# Estimates from a network trained on simulations for materials that may not exist

When orthorhombic MgTl14Sn in Amm2 is calculated with ML-DFT (r2SCAN), the E_form is 0.00 eV/atom. We ran ML-r2SCAN+rVV10 on a (110)-oriented surface of tetragonal Y5AsS4 in I4/m and found that its workfunction is 2.34 eV. We ran ML-r2SCAN+rVV10 on a (101)-oriented surface of tetragonal MgSnK2 in I-42d and found that its IP is 2.26 eV. We ran ML-DFT (r2SCAN) on a-AlLaYON (29 at.% Al, 8.2 at.% La, 3.7 at.% Y, 55 at.% O and 4.1 at.% N) (remark: a learned potential made the glass) and found that its static dielectric constant is 13.1. We ran ML-DFT (r2SCAN) on triclinic HfAl2TiPd4 in P1 and found that its estimated energy band gap is 0.00 eV. We ran ML-r2SCAN+rVV10 on amorphous indium tungsten tin silicon oxide (W/(In+W+Sn+Si) = 0.14, Sn/(In+W+Sn+Si) = 0.13, Si/(In+W+Sn+Si) = 0.07) (remark: a learned potential made the glass) and found that its formation energy per atom is -1.96 eV/atom. We ran ML-r2SCAN+rVV10 on NaY3SiS7 in P63 and found that its E_form is -1.94 eV/atom. When Cl_{S} in monoclinic Al4(P2S6)3 in C2 is calculated with ML-DD-RSH-CAM (remark: further charges may be stable), the ε(+/0) − E_v is 2.11 eV. We ran ML-r2SCAN+rVV10 on triclinic Cs2KNa3Ag3As3 in P1 and found that its E_form is -0.44 eV/atom. When amorphous silicon magnesium oxide (Si0.93Mg0.07O1.93) is calculated with ML-DFT (r2SCAN) (remark: a learned potential made the glass), the estimated bandgap with tail states is 4.91 eV. When tetragonal CdB2S4 in I-4 (temperature: 300) is calculated with ML-DFT (r2SCAN), the isotope-pure κ_ph at T = 300 K, averaged over directions (BTE, r2SCAN) is 9.0 W/m-K. When Pm-3m Ca3SnO(100) on top of P63/mmc GaSe(0001) is calculated with ML-r2SCAN+rVV10 (remark: this method failed a lab check), the ideal work of separation (W_sep) is 0.50 J/m². When monoclinic NaNpN2 in C2/m is calculated with ML-DFT (r2SCAN), the E_form is -1.15 eV/atom. We ran ML-DFT (r2SCAN) on V_{Mn}⁰ in orthorhombic MnRuSi in Ima2 (Mn-rich) and found that its defect formation enthalpy ΔH_f is 1.69 eV. When the (-111) surface of La4NiSb5 in P1 is calculated with ML-r2SCAN+rVV10, the workfunction is 3.83 eV. We ran an ML model of the study of a defect (r2SCAN, against HSE06's band edges) on Cu_{i} in cubic Mg2Si (magnesium silicide) in Fm-3m (remark: further charges may be stable) and found that its defect formation energy at mid-gap under the most favorable growth conditions is 0.98 eV.